Machine-learning estimates, not calculations

- P212121 BaGeO3(001) on C2/c SrGa4O7(100): ML-estimated r2SCAN+rVV10 interface separation energy 1.5 J m-2
- tetragonal Mo2B(101) on tetragonal Rb2CaH4(001): ML-estimated r2SCAN+rVV10 (remark: this method failed a lab check: work of separation) interface separation energy 0.9 J m-2
- monoclinic Ta2O5(100) on trigonal Ge2As2Te5(0001): ML-estimated r2SCAN+rVV10 interface separation energy 0.3 J m-2
- I41/amd YSi2(001) on P21/c ZnAs2(100): ML-estimated r2SCAN+rVV10 (remark: this method failed a lab check: work of separation) interface separation energy 0.9 J m-2
- Fm-3m VN(100) on Fddd TiSi2(001): ML-estimated r2SCAN+rVV10 interface separation energy 2.1 J m-2
- Pm-3m Ti3AlC(100) on Pm-3m LaMg(100): ML-estimated r2SCAN+rVV10 interface separation energy 2.2 J m-2
- orthorhombic MoGe2(101) on orthorhombic Ni2Si(100): ML-estimated r2SCAN+rVV10 interface separation energy 3.5 J m-2
- Fm-3m LaSb(100) on Fm-3m ScSb(100): ML-estimated r2SCAN+rVV10 interface separation energy 0.7 J m-2
- cubic C(111) on trigonal CaMg2As2(0001): ML-estimated r2SCAN+rVV10 interface separation energy 1.6 J m-2
- hexagonal YGa2(0001) on cubic FeRh(100): ML-estimated r2SCAN+rVV10 interface separation energy 3.2 J m-2
- cubic HfN(100) on cubic Mo(110): ML-estimated r2SCAN+rVV10 interface separation energy 3.7 J m-2
- P42/mnm FeF2(001) on I4/mmm Ba4Sb2O(001): ML-estimated r2SCAN+rVV10 interface separation energy 1.4 J m-2
- cubic PaN(111) on cubic LaSb(100): ML-estimated r2SCAN+rVV10 interface separation energy 1.8 J m-2
- cubic ZnS(100) on cubic SrTiO3(100): ML-estimated r2SCAN+rVV10 interface separation energy 1.2 J m-2
- cubic SrHg(100) on cubic Si(110): ML-estimated r2SCAN+rVV10 (remark: this method failed a lab check: work of separation) interface separation energy 2.1 J m-2
- trigonal La2O2S(01-11) on cubic BaO(100): ML-estimated r2SCAN+rVV10 interface separation energy 0.8 J m-2
- cubic HoTe(100) on orthorhombic ScSi(010): ML-estimated r2SCAN+rVV10 interface separation energy 1.2 J m-2
- hexagonal Zr(10-11) on tetragonal Ba2PbO4(001): ML-estimated r2SCAN+rVV10 (remark: this method failed a lab check: work of separation) interface separation energy 4 J m-2
- Pnma Na2S5(011) on P4/nmm BiOCl(001): ML-estimated r2SCAN+rVV10 interface separation energy 0.2 J m-2
- orthorhombic Ni3B(011) on tetragonal Mg2NF(001): ML-estimated r2SCAN+rVV10 (remark: this method failed a lab check: work of separation) interface separation energy 2.2 J m-2
- cubic TbTe(100) on tetragonal V8N(110): ML-estimated r2SCAN+rVV10 interface separation energy 2.2 J m-2
- hexagonal Zr(0001) on cubic ScN(100): ML-estimated r2SCAN+rVV10 (remark: this method failed a lab check: work of separation) interface separation energy 2.3 J m-2
- tetragonal Nb3B2(100) on trigonal Ti2O(01-11): ML-estimated r2SCAN+rVV10 interface separation energy 3.7 J m-2
- cubic HfIr3(111) on hexagonal NbB2(11-20): ML-estimated r2SCAN+rVV10 interface separation energy 4.7 J m-2
- hexagonal Ti3SiC2(0001) on hexagonal MoS2(0001): ML-estimated r2SCAN+rVV10 (remark: this method failed a lab check: work of separation) interface separation energy 3 J m-2
- orthorhombic In4Se3(010) on orthorhombic BaPbO3(001): ML-estimated r2SCAN+rVV10 interface separation energy 0.8 J m-2
- cubic NiMnSb(100) on tetragonal TaO2(100): ML-estimated r2SCAN+rVV10 interface separation energy 1.5 J m-2
- cubic YAg(100) on tetragonal Gd2BiO2(103): ML-estimated r2SCAN+rVV10 interface separation energy 2.4 J m-2
- Pb(001)/Nb2O5(110) interface: ML-estimated r2SCAN+rVV10 (remark: this method failed a lab check: a work of adhesion's change between two substrates) work of interfacial separation per unit area 0.5 J m-2
- I41/amd Sn(100) on I-4 Zr3Te(110): ML-estimated r2SCAN+rVV10 interface separation energy 3 J m-2
- Pbcn W2C(010) on P-31m CaSb2O6(11-20): ML-estimated r2SCAN+rVV10 (remark: this method failed a lab check: work of separation) interface separation energy 4.3 J m-2
- cubic CuAu3(110) on tetragonal Pt3Ge(112): ML-estimated r2SCAN+rVV10 interface separation energy 2.9 J m-2